{"compound": "GaFeNiZnO5", "space_group": "P3m1", "method": "ML-r2SCAN+U", "estimated band gap [eV]": 1.6}
{"compound": "PtPd4La", "space_group": "F-43m", "method": "ML-r²SCAN", "estimated band gap [eV]": 0.0}